Estimates only: a machine-learned model predicted what each named method would give, and no value below is a calculation or measurement. Some random noise has been added.

Note that the ML-estimated r2SCAN energy of segregation (dopant at the optimal interface site minus dopant in the semiconductor) for the Zr_i defect at an interface site in the HfH2 (relaxed from COD 2310961)/Si(111) stack (remark: an idealized interface) is -2.3 eV.
The value we adopt for the ML-estimated r2SCAN dopant segregation energy of the W interstitial at the junction of amorphous SiO2 and Ge(001) (remark: an idealized interface; a learned potential made the glass) is about -0.1 eV.
The value we adopt for the ML-estimated r2SCAN bulk-to-interface transfer energy (dopant energy at the best interface site minus that in the semiconductor) of a single Au interstitial at the junction of amorphous TaYO4 and Si(001) (remark: an idealized interface; a learned potential made the glass) is -2.0 eV.
Entry for an interstitial Mo atom at the plane of contact between Pt and Si(110) (remark: an idealized interface): ML-estimated r2SCAN segregation energy (minimum dopant energy over interface sites minus its energy within the semiconductor) = about -2.1 eV.
For the C-on-Ge substitution located at the Ge(001)/amorphous Lu0.8Nb0.2O1.7 boundary (remark: an idealized interface; a learned potential made the glass), the solute segregation energy (energy with the dopant at its preferred interface site less that with it in the semiconductor) at the ML-estimated r2SCAN level of theory is -0.6 eV.
Modelling the ZrGe2/Si(001) heterointerface hosting one P atom in place of a host Si atom (remark: an idealized interface) with ML-estimated r2SCAN, one finds that the interfacial segregation energy (energy at the preferred interface site, taking the semiconductor interior as zero) is -0.58 eV.
